Neural-network predictions for real and hypothetical materials.

compound; symmetry; case; functional; remark; result
PdGe(111)/BaSnF6(11-20) contact; -; -; ML-r2SCAN+rVV10 with HSE06 band edges; this method failed a lab check; φBn 1.15 eV
interface of PbHfO3 with PbZr0.25Sn0.75O3 on LaLuO3(001); -; -; an ML model of a dielectric-dependent hybrid+SOC; this method failed a lab check; conduction band step from PbHfO3 to PbZr0.25Sn0.75O3 -0.20 eV
RbGdSc3InO8; R3m; -; ML-r2SCAN; without LO-TO splitting; highest Γ-point phonon frequency 658 1/cm
P; Cmce, No. 64; Ir as a dilute alloying solute; ML-r2SCAN+rVV10; -; solution enthalpy referenced to the pure solute element 0.59 eV
SrRh2O6; P-31m, No. 162; -; ML-r2SCAN; -; shear modulus μ 39.6 GPa
AcLaMg2I2O12; Cc, No. 9; -; ML-r2SCAN and PBEsol+U; -; low-frequency dielectric constant 13.3
AlGaN2(100) [wurtzite (11-20)]/CrN(100) interface; -; -; ML-r2SCAN+rVV10 with HSE06 band edges; -; valence band step from CrN to AlGaN2 -1.36 eV
Pr2Ni12P7; P-6; -; ML-r2SCAN; 4f levels left out; predicted band-gap energy 0.00 eV
a-Si25.4B6.8Al4.4Y3.2O36.2N24.1; -; -; ML-r2SCAN; a learned potential made the glass; εs 6.95
interface between YCu5 and diamond(110); -; -; ML-r2SCAN with HSE06 band edges; this method failed a lab check; φBn 4.15 eV
C8H12N2S2Zn2; Cmc21; -; ML-r2SCAN+rVV10; -; effective mass of a hole (m*h) 3.6 m_e
Sr17Mg7Zn14Ga2; Immm, No. 71; -; ML-r2SCAN; -; plasma frequency 2.22 eV
Ta; P63/mmc; dilute Se solute; ML-r2SCAN; -; solution enthalpy referenced to the pure solute element -0.02 eV
CuZnP2O7; C2221, No. 20; -; ML-r2SCAN; -; high-frequency relative permittivity 3.32
monolayer GaTe on CoSi2(111); -; -; ML-r2SCAN+rVV10; -; Wad (unrelaxed) 0.33 J/m²
CaMnV4O12; C2/c; at 300 K; ML-r2SCAN+U; -; phonon thermal conductivity of the isotopically pure crystal 1.81 W/m-K
Ge4N3S; Pm-3m, No. 221; -; ML-r2SCAN; -; shear modulus μ 86 GPa
interface of BiLuO3 with SrGeO3 on PrScO3(001); -; -; an ML model of a dielectric-dependent hybrid+SOC; this method failed a lab check; conduction band step from BiLuO3 to SrGeO3 -2.25 eV
amorphous SiO2/HfO2 stack with an oxide layer whose cations are 75% beryllium and 25% germanium; -; -; ML-r2SCAN; "a learned potential made the glass; this method failed a lab check; the HfO2 is largely crystalline"; ΔVT 0.133 V
Ta7W2Mo2; C2/m, No. 12; (001) surface; ML-r2SCAN; -; workfunction 4.10 eV
Cr3Os; I-43m, No. 217; -; ML-r2SCAN; without LO-TO splitting; highest Γ-point phonon frequency 313 1/cm
Ta2Pd3Se8; Pbam; Ni on Ta's site; ML-r2SCAN with HSE06 band edges; further charges may be stable; (+/0) CTL above the VBM 0.42 eV
AcV3O9; P21/m, No. 11; vanadium antisite on the actinium site; ML-DD-RSH-CAM; further charges may be stable; (0/-) CTL above the VBM 2.91 eV
NiAs; I41md, No. 109; (103) surface; ML-RPBE; -; ΔE_H (RPBE) 0.06 eV
Zr0.7Al0.3O1.85 on top of Si; -; -; ML-r2SCAN with hybrid band edges; "a learned potential made the glass; this method failed a lab check"; conduction band step from Si to Zr0.7Al0.3O1.85 1.26 eV
Pnma P2O5(100) on P-4m2 InGaP2(100) [zincblende (110)]; -; -; ML-r2SCAN+rVV10 with HSE06 band edges; -; valence band step from InGaP2 to P2O5 -5.87 eV
VTi3; Pm-3m, No. 221; -; ML-PBEsol; -; electrical resistivity at 300 K 68 uOhm cm
Lu7VO4; P1, No. 1; -; ML-r2SCAN; -; electrical resistivity at 300 K 114 uOhm cm
Ba3Gd3Cu2P2F29; Pnma; F vacancy; ML-r2SCAN with HSE06 band edges; further charges may be stable; (+/0) CTL above the VBM 3.40 eV
MnCu5; C2/m, No. 12; single Mn ↔ Cu site swap, charge: 0; ML-r2SCAN; -; total energy change on exchanging the positions of two nearby atoms 0.07 eV
GeS; P4/nmm; -; ML-r2SCAN+U; -; formation enthalpy -0.20 eV atom⁻¹
ZrIn8Ge5O24; I-4, No. 82; -; ML-r2SCAN; -; K0 174 GPa